Estimates, from a fitted model

ML-estimated thermal conductivity k [W/(cm K)]
potassium bismuthate (Pnma, #62): 0.024
Tl0.6Li0.4Se: 0.0066
Al5Gd3S12: 0.017
OSbSe2Y: 0.016
Gd2MnO5: 0.028
CsGdO8W2: 0.025
B2Lu6O27Zn3Zr6: 0.019
Cu0.88Ag0.098Tl0.002InTe2: 0.026
SiTe4Y4: 0.011
Ba3Ga2La4O12: 0.020
SnSi7: 0.21
GeLaMg: 0.052
Al1.88Sc0.12O3: 0.10
CsSe2Sm: 0.015
As4Pd3Zr3: 0.031
MnS6Ta2: 0.056